Values estimated by a neural network (not first-principles results)

ML-r2SCAN run on La3AuB3Zn2 [Pmma] finished: rms band velocity at the Fermi level = 3.49 ×10⁵ m/s
ML-r2SCAN run on NaBe2(SeO4)2(OH)2 [C2/m] finished: ZPE = 113 meV per atom
ML-r2SCAN run on Sr6ZrAl3In2Au19 [R3m] finished: absorptive part of the interband relative permittivity at 1.25 eV = 32.0
ML-r2SCAN + spin-orbit coupling run on RbFrNa2Li12Ge4O16 [I4/m] finished: k-linear conduction-band spin-splitting coefficient = 0.0000 eV Å
ML-r2SCAN run on CaVAgPt [Fm-3m] finished: rms band velocity at the Fermi level = 3.18 ×10⁵ m/s
ML-r2SCAN+rVV10 run on amorphous S42Se58 (remark: a learned potential made the glass) finished: bond length (mean) = 2.247 Å
ML-r2SCAN+U run on LiCrMo2O6 [P2_1/c], (111)-oriented surface finished: tensile surface stress τ averaged over in-plane directions = -0.33 N/m
ML-r2SCAN run on ScMn2Zn [P4/mmm] finished: CIELAB lightness L* = 78.0
ML-r2SCAN+rVV10 run on CsBa3SbS6 [R-3c] finished: estimated minimum direct band gap with spin-orbit coupling = 1.53 eV
ML-r2SCAN+U and HSE06 run on KYFeWO6 [P2_1] finished: refractive index anisotropy (Δn) = 0.145
ML-r2SCAN+U and HSE06 run on YMn4Ni2O12 [I4122] finished: largest squared thickness coupling factor = 0.01 %
ML-r2SCAN+rVV10 run on Al(111) deposited on B2O3(01−11) finished: interface distance d_int = 2.72 Å